Machine-learning estimates, not calculations

With surrogate r2SCAN+rVV10, we obtain for Im-3m Li(100) on P21/m Ir4Si5(001) an interfacial work of separation of 2.43 J/m^2.
Calculations on PtSn(10-11) (P63/mmc)/PtS(100) (P42/mmc) with surrogate r2SCAN+rVV10 (remark: this method failed a lab check: work of separation) yield an interfacial work of separation of 2.23 J/m^2.
With surrogate r2SCAN+rVV10, we obtain for SmSF(001) (P4/nmm)/IrP3(100) (Im-3) an interfacial work of separation of 0.85 J/m^2.
Calculations on Pm-3m TiIr3(100) on Fm-3m ErAs(100) with surrogate r2SCAN+rVV10 yield an interfacial work of separation of 3.13 J/m^2.